compound, symmetry, theory, B/G ratio
Sc6InCuRuRh, F-43m, ML-r2SCAN, 2.89
Ca3YMn4, #123, ML-r2SCAN, 1.49
Mg3Rh4B2, #10, ML-r2SCAN, 2.22
SrP8N14, #63, ML-r2SCAN, 1.54
NdNiSi2, #63, ML-r2SCAN, 1.63
Sc2ZrP, #63, ML-r2SCAN, 1.55
BaIrAuGa2, #99, ML-r2SCAN, 3.79
Li2U2Ta2PbO14, #2, ML-r2SCAN, 1.80
ScTiCo2, #123, ML-r2SCAN, 1.59
Ti5Fe7CoP6, #6, ML-r2SCAN, 1.57
mercury(II) orthoborate (Hg3(BO3)2), #12, ML-r2SCAN, 2.60
Hf2Fe21P6, Fm-3m, ML-r2SCAN, 2.48